Predictions of a model fitted to DFT for possibly hypothetical materials:

Al8P7Sb in F-43m, In incorporated on the Sb sublattice
functional: ML-hybrid DFT (HSE06)
remark: further charges may be stable
(0/-) charge transition level above the VBM: 1.1 eV

MgC2S2O6F6 (Mg(OTf)2) in R-3, Mg vacancy
functional: ML-hybrid DFT (HSE06)
remark: further charges may be stable
(0/-) charge transition level above the VBM: 1.6 eV

BaSi2O5 (barium disilicate) in C2/c, In incorporated on the Si sublattice
functional: ML-r2SCAN with HSE06 band edges
remark: further charges may be stable
(0/-) charge transition level above the VBM: 1.9 eV

CaMgSi2O6 in C2/c, Si vacancy
functional: ML-hybrid DFT (HSE06)
remark: further charges may be stable
(0/-) charge transition level above the VBM: 2.7 eV

AlIn2GaAg4O8 in P-3m1, Ag vacancy
functional: ML-DD-RSH-CAM
remark: further charges may be stable
(0/-) charge transition level above the VBM: 0.5 eV

AuCa2MoO6 in P2_1/c, Sr incorporated on the Au sublattice
functional: ML-hybrid DFT (HSE06)
remark: further charges may be stable
(0/-) charge transition level above the VBM: 0.6 eV

C4H10O2SSn in Pnma, interstitial S
functional: ML-r2SCAN with HSE06 band edges
remark: further charges may be stable
(0/-) charge transition level above the VBM: 3.9 eV

Ba3CaSi2 in Ibam, La incorporated on the Ba sublattice
functional: ML-hybrid DFT (HSE06)
remark: further charges may be stable
(0/-) charge transition level above the VBM: 0.6 eV

BeO4Zn3 in Pmn2_1, N incorporated on the O sublattice
functional: ML-r2SCAN with HSE06 band edges
remark: further charges may be stable
(0/-) charge transition level above the VBM: 1.9 eV

As2MgSr2 in Cmc2_1, C incorporated on the As sublattice
functional: ML-r2SCAN+rVV10 with HSE06 band edges
remark: further charges may be stable
(0/-) charge transition level above the VBM: 0.7 eV

inverse spinel dizinc stannate in P4_122, F incorporated on the O sublattice
functional: ML-r2SCAN with HSE06 band edges
remark: further charges may be stable
(0/-) charge transition level above the VBM: 3.5 eV

In4Ag4Te3Se2S3 in F222, Ag on In's site
functional: ML-r2SCAN+rVV10 with HSE06 band edges
remark: further charges may be stable
(0/-) charge transition level above the VBM: 0.2 eV

sulvanite-type copper tantalum telluride, H interstitial
functional: ML-DD-RSH-CAM
remark: further charges may be stable
(0/-) charge transition level above the VBM: 0.9 eV

AuCl (aurous chloride) in I4_1/amd, S incorporated on the Cl sublattice
functional: ML-DD-RSH-CAM
remark: further charges may be stable
(0/-) charge transition level above the VBM: 1.7 eV

As2BaGe in I-42d, As vacancy
functional: ML-DD-RSH-CAM
remark: further charges may be stable
(0/-) charge transition level above the VBM: 0.3 eV

Cd4SeTe3 in P-43m, F incorporated on the Te sublattice
functional: ML-r2SCAN+rVV10 with HSE06 band edges
remark: further charges may be stable
(0/-) charge transition level above the VBM: 1.3 eV

NbS2Se2Tl3 in Cmm2, S vacancy
functional: ML-r2SCAN with HSE06 band edges
remark: further charges may be stable
(0/-) charge transition level above the VBM: 2.0 eV

Ca2Ge3O8 in C2/m, V on Ge's site
functional: ML-hybrid DFT (HSE06)
remark: further charges may be stable
(0/-) charge transition level above the VBM: 3.7 eV

beta-cuprous thiocyanate in P6_3mc, H incorporated on the S sublattice
functional: ML-hybrid DFT (HSE06)
remark: further charges may be stable
(0/-) charge transition level above the VBM: 1.1 eV

boron subarsenide (B6As), C incorporated on the As sublattice
functional: ML-r2SCAN with HSE06 band edges
remark: further charges may be stable
(0/-) charge transition level above the VBM: 0.4 eV

HfO8Zr3 in I-42m, Zn incorporated on the Zr sublattice
functional: ML-DD-RSH-CAM
remark: further charges may be stable
(0/-) charge transition level above the VBM: 1.8 eV

CuInP2Te6 in P-31c, As incorporated on the Te sublattice
functional: ML-hybrid DFT (HSE06)
remark: further charges may be stable
(0/-) charge transition level above the VBM: 0.2 eV

Ta2O5 (ditantalum pentoxide) in C2/c, W incorporated on the Ta sublattice
functional: ML-hybrid DFT (HSE06)
remark: further charges may be stable
(0/-) charge transition level above the VBM: 4.0 eV

MgSe2 in Pa-3, I incorporated on the Se sublattice
functional: ML-hybrid DFT (HSE06)
remark: further charges may be stable
(0/-) charge transition level above the VBM: 1.7 eV

Li4GeO4 (lithium orthogermanate) in Cmcm, Sb incorporated on the Ge sublattice
functional: ML-r2SCAN with HSE06 band edges
remark: further charges may be stable
(0/-) charge transition level above the VBM: 4.6 eV

GeO6S2 in P2_1/c, C incorporated on the O sublattice
functional: ML-r2SCAN with HSE06 band edges
remark: further charges may be stable
(0/-) charge transition level above the VBM: 3.7 eV

CaSiO3 (monocalcium silicate) in C2/c, Cu incorporated on the Ca sublattice
functional: ML-DD-RSH-CAM
remark: further charges may be stable
(0/-) charge transition level above the VBM: 5.7 eV

Ba3V2O8 (barium orthovanadate) in R-3m, Co incorporated on the vanadium sublattice
functional: ML-r2SCAN with HSE06 band edges
remark: further charges may be stable
(0/-) charge transition level above the VBM: 2.6 eV

Y2Si2O7 (YPS) in P2_1/m, Mo incorporated on the Si sublattice
functional: ML-hybrid DFT (HSE06)
remark: further charges may be stable
(0/-) charge transition level above the VBM: 5.3 eV

NaOSi2Y in R-3m, Mg incorporated on the Si sublattice
functional: ML-r2SCAN with HSE06 band edges
remark: further charges may be stable
(0/-) charge transition level above the VBM: 0.4 eV

β-NaFeO2-type magnesium tin nitride, C incorporated on the N sublattice
functional: ML-r2SCAN with HSE06 band edges
remark: further charges may be stable
(0/-) charge transition level above the VBM: 1.7 eV

CsNSZr in Pca2_1, Zr vacancy
functional: ML-r2SCAN+rVV10 with HSE06 band edges
remark: further charges may be stable
(0/-) charge transition level above the VBM: 1.8 eV